Machine-learning estimates, not calculations

When R-3m Al4C3(0001) on I41/amd YPO4(110) is calculated with ML-predicted r2SCAN+rVV10, the ideal work of separation (W_sep) is 1 J m-2.
When titanium aluminide (101) bonded to B-ended niobium diboride (0001) is calculated with ML-predicted r2SCAN+rVV10 (remark: this method has passed no lab check, and failed one on pairs that react), the separation work is 4.46 J m-2.
We ran ML-predicted r2SCAN+rVV10 on tetragonal pentaniobium trisilicide (110) deposited on rhombohedral aluminum fluoride (011̄2) (remark: this method failed a lab check: work of separation) and found that its ideal work of separation (W_sep) is 0.88 J m-2.
We ran ML-predicted r2SCAN+rVV10 on orthorhombic FeAl₆(100) deposited on A15 trichromium silicide (110) and found that its ideal work of separation (W_sep) is 4.71 J m-2.
We ran ML-predicted r2SCAN+rVV10 on hexagonal ruthenium(101̄1) deposited on hexagonal zinc oxide (101̄0) (remark: this method failed a lab check: work of separation) and found that its ideal work of separation (W_sep) is 1.94 J m-2.
We ran ML-predicted r2SCAN+rVV10 on P6/mmm YB2(10-11) on P6222 NbSi2(10-10) and found that its ideal work of separation (W_sep) is 3.37 J m-2.
We ran ML-predicted r2SCAN+rVV10 on P4/nmm PrOCl(001) on Fd-3m Ge(111) and found that its ideal work of separation (W_sep) is 0.28 J m-2.
We ran ML-predicted r2SCAN+rVV10 on cubic strontium oxide (100) deposited on tetragonal calcium hydride chloride (001) and found that its ideal work of separation (W_sep) is 0.42 J m-2.
When tetragonal lanthanum oxytelluride (103) deposited on orthorhombic Na₂PtO₂(001) is calculated with ML-predicted r2SCAN+rVV10, the ideal work of separation (W_sep) is 1.01 J m-2.
We ran ML-predicted r2SCAN+rVV10 on Pm-3m HoHg(100) on C2/m Ti8Se3(001) and found that its ideal work of separation (W_sep) is 2.77 J m-2.
We ran ML-predicted r2SCAN+rVV10 on cubic ZrRu(111) deposited on rhombohedral RbHoSe₂(101̄1) (remark: this method failed a lab check: work of separation) and found that its ideal work of separation (W_sep) is 1.42 J m-2.
When rhombohedral Pd₂₀Te₇(011̄2) deposited on cubic yttrium monoselenide (100) is calculated with ML-predicted r2SCAN+rVV10, the ideal work of separation (W_sep) is 2.14 J m-2.